Rough figures, taken from calculations and perturbed at random

{"formula": "cubic Sc₂O₃", "case": "complex of aluminum replacing scandium and aluminum replacing scandium (Al_Sc–Al_Sc)", "xc": "approximate HSE06", "complex binding energy for (Al_Sc-Al_Sc)⁰ from Al_Sc⁰ + Al_Sc⁰ (energy released on pairing) [eV]": -0.28}
{"formula": "GaN", "sg": "P63mc", "case": "Si migration by the vacancy mechanism, wurtzite, on Ga's site, paired with a vacancy of Ga, charge -2", "xc": "approximate r2SCAN", "(0 0 1) in-plane migration barrier [eV]": 3.37}
{"formula": "ZrHfO₄", "sg": "Pc, no. 7", "case": "complex of a vacant hafnium site and hydrogen at an interstitial site (Va_Hf–Hᵢ), an ordered alloy", "xc": "approximate HSE06", "remark": "the host may rearrange around v_Hf–H_i(0)", "transition level ε(−1/0) measured from the VBM [eV]": 1.45}
{"formula": "AlN", "case": "complex of carbon replacing nitrogen and lithium replacing aluminum (C_N–Li_Al)", "xc": "approximate HSE06", "remark": "C_N–Li_Al(+2) has rearranged away from the named sites; C_N–Li_Al can rearrange into a lower defect", "complex binding energy for (C_N-Li_Al)⁺² from C_N⁺¹ + Li_Al⁺¹ (energy released on pairing) [eV]": 4.24}
{"formula": "tungstenite (WS₂)", "sg": "P6₃/mmc, no. 194", "case": "complex of carbon replacing sulfur and molybdenum replacing tungsten (C_S–Mo_W)", "xc": "approximate HSE06", "complex binding energy for neutral defects (energy released on pairing) [eV]": -0.29}
{"formula": "ferroelectric orthorhombic HfO₂", "case": "complex of lanthanum replacing hafnium and strontium replacing hafnium (La_Hf–Sr_Hf)", "xc": "approximate HSE06", "complex binding energy for (La_Hf-Sr_Hf)⁻³ from La_Hf⁻¹ + Sr_Hf⁻² (energy released on pairing) [eV]": -0.14}
{"formula": "α-Al₂O₃", "case": "complex of gallium replacing aluminum and a vacant aluminum site (Ga_Al–Va_Al)", "xc": "approximate HSE06", "remark": "Ga_Al–v_Al(+2) can rearrange into a lower defect; Ga_Al–v_Al can rearrange into a lower defect; v_Al(+2) can rearrange into a lower defect; the host may rearrange around v_Al(+2); v_Al can rearrange into a lower defect", "complex binding energy for (Ga_Al-Va_Al)⁺² from Ga_Al⁰ + Va_Al⁺² (energy released on pairing) [eV]": -0.45}
{"formula": "baddeleyite (ZrO₂)", "case": "complex of carbon replacing oxygen and gallium replacing zirconium (C_O–Ga_Zr)", "xc": "approximate HSE06", "transition level ε(+2/+3) measured from the VBM [eV]": 3.44}
{"formula": "BN", "sg": "F-43m, no. 216", "case": "complex of magnesium replacing boron and a vacant boron site (Mg_B–Va_B)", "xc": "approximate HSE06", "remark": "Mg_B–v_B(+1) can rearrange into a lower defect; the host may rearrange around Mg_B–v_B(+1); Mg_B–v_B can rearrange into a lower defect", "complex binding energy for (Mg_B-Va_B)⁺¹ from Mg_B⁰ + Va_B⁺¹ (energy released on pairing) [eV]": 1.4}
{"formula": "Ag", "case": "silver-vacancy-assisted migration of silver-site gallium", "xc": "approximate r2SCAN", "3D migration barrier [eV]": 0.08}
{"formula": "diamond-cubic C", "sg": "Fd-3m, no. 227", "case": "potassium interstitial migration, q=+1", "xc": "approximate r2SCAN", "3D migration barrier [eV]": 2.43}
{"formula": "4H-SiC", "sg": "P6₃mc, no. 186", "case": "complex of silicon on the carbon site and a vacant carbon site (Si_C–Va_C)", "xc": "approximate HSE06", "remark": "Si_C–v_C can rearrange into a lower defect", "transition level ε(+1/+2) measured from the VBM [eV]": 1.36}
{"formula": "ZnO", "case": "complex of fluorine replacing oxygen and a vacant oxygen site (F_O–Va_O)", "xc": "approximate HSE06", "complex binding energy for n-type limit, EF = Ec (energy released on pairing) [eV]": 0.15}
{"formula": "bixbyite In2O3", "sg": "Ia-3", "case": "Zr on In's site next to interstitial F", "xc": "approximate HSE06", "remark": "F_i can rearrange into a lower defect", "complex binding energy for neutral defects (energy released on pairing) [eV]": 2.45}
{"formula": "cuprite Cu₂O", "sg": "Pn-3m, no. 224", "case": "zinc interstitial migration, q=+2", "xc": "approximate r2SCAN", "remark": "In r2SCAN a form with the displaced host atom further from the guest, or the host further rearranged, lies up to 0.1 eV below the lowest compact form; The lowest form's or the saddle's largest moves, in the smaller cell and then in HSE06, add up to over 0.8 Å, so HSE06's value is less sure", "3D migration barrier [eV]": 0.44}
{"formula": "ZnGaInO₄", "sg": "P2/m, no. 10", "case": "complex of hafnium replacing indium and fluorine at an interstitial site (Hf_In–Fᵢ), an ordered alloy", "xc": "approximate HSE06", "remark": "Hf_In–F_i can rearrange into a lower defect; F_i can rearrange into a lower defect", "complex binding energy for neutral defects (energy released on pairing) [eV]": 1.89}
{"formula": "HfSiO₄", "sg": "I4₁/amd, no. 141", "case": "complex of fluorine replacing oxygen and titanium replacing hafnium (F_O–Ti_Hf)", "xc": "approximate HSE06", "remark": "some electrons of F_O–Ti_Hf(-4) may be the host's own", "transition level ε(−4/−3) measured down from the CBM [eV]": 0.36}
{"formula": "Ge", "case": "complex of fluorine at an interstitial site and oxygen at an interstitial site (Fᵢ–Oᵢ)", "xc": "approximate HSE06", "complex binding energy for (Fᵢ-Oᵢ)⁺¹ from Fᵢ⁺¹ + Oᵢ⁰ (energy released on pairing) [eV]": 0.9}
{"formula": "β-Ga2O3", "sg": "C2/m", "case": "In on Ga's site next to interstitial O", "xc": "approximate HSE06", "remark": "the host may rearrange around In_Ga–O_i(+2)", "complex binding energy for (In_Ga-Oᵢ)⁺² from In_Ga⁰ + Oᵢ⁺¹ + h⁺ (energy released on pairing) [eV]": 0.09}
{"formula": "tetragonal TiSrO₃", "sg": "I4/mcm, no. 140", "case": "complex of lanthanum replacing strontium and magnesium replacing titanium (La_Sr–Mg_Ti)", "xc": "approximate HSE06", "remark": "sensitive to the host's soft mode; the perfect host can distort, which the reference lacks; the host may rearrange around La_Sr–Mg_Ti(+1)", "transition level ε(−1/+1) measured down from the CBM [eV]": 2.9}
{"formula": "WSe2", "sg": "P63/mmc", "case": "P migration by the interstitial mechanism, bulk 2H, charge +1", "xc": "approximate HSE06", "remark": "r2SCAN's barrier changed by +0.12 eV from the smaller supercell to the larger, so it may not be converged in the cell's size; At the lowest form or the saddle a carrier is only weakly bound, and spreads over much of the supercell", "(0 0 1) in-plane migration barrier [eV]": 1.77}
{"formula": "rutile SnO₂", "sg": "P4₂/mnm, no. 136", "case": "tin-vacancy-assisted migration of tin-site zirconium, q=-4", "xc": "approximate r2SCAN", "3D migration barrier [eV]": 3.8}
{"formula": "α-quartz SiO₂", "case": "complex of aluminum replacing silicon and zirconium replacing silicon (Al_Si–Zr_Si)", "xc": "approximate HSE06", "transition level ε(−1/0) measured from the VBM [eV]": 1.33}
{"formula": "Si", "case": "complex of a substitutional gold impurity and a substitutional tellurium impurity (Au_Si–Te_Si)", "xc": "approximate HSE06", "complex binding energy for (Au_Si-Te_Si)⁻¹ from Au_Si⁻¹ + Te_Si⁰ (energy released on pairing) [eV]": 2.2}